Machine-learning estimates, not calculations

gallium monoarsenide, vacancy on the gallium sublattice adjacent to the arsenic self-interstitial by estimated HSE06 hybrid DFT (remark: shallow levels aren't counted) => (+/0) level relative to the valence band maximum 0.11 eV
antiferrodistortive strontium titanium trioxide, gallium replacing titanium adjacent to a nickel interstitial defect by surrogate HSE06 hybrid DFT => binding energy of the complex (positive if bound) for (Ga_Ti-Niᵢ)⁻ from Ga_Ti⁻ + Niᵢ⁰ 0.24 eV
aluminium nitride, carbon replacing nitrogen adjacent to lanthanum replacing aluminum by estimated HSE06 hybrid DFT (remark: shallow levels aren't counted) => (5+/4+) level relative to the valence band maximum 0.12 eV
CuAu-I ordered In₀.₅Ga₀.₅As [P4̄m2, No. 115], hafnium replacing gallium adjacent to a vacancy on the indium sublattice, ordered alloy structure by ML-predicted HSE06 hybrid DFT => binding energy of the complex (positive if bound) for EF at midgap 0.62 eV
SiC [P63mc], Mn migration by the interstitial mechanism, 4H, charge +3 by ML-estimated HSE06 hybrid DFT => migration barrier 2.88 eV
corundum (aluminum(III) oxide), carbon replacing aluminum adjacent to a chromium interstitial defect by ML-predicted HSE06 hybrid DFT (remark: shallow levels aren't counted) => (−/2−) level relative to the valence band maximum 5.81 eV
monoclinic hafnium(IV) oxide [P2₁/c, No. 14], carbon interstitial defect adjacent to a hydrogen interstitial defect by ML-predicted HSE06 hybrid DFT => binding energy of the complex (positive if bound) for (Cᵢ-Hᵢ)⁻ from Cᵢ²⁻ + Hᵢ⁺ 1.85 eV
sinoite (disilicon dinitride oxide), fluorine replacing nitrogen adjacent to a beryllium interstitial defect by ML-predicted HSE06 hybrid DFT (remark: shallow levels aren't counted) => (−/2−) level relative to the valence band maximum 5.76 eV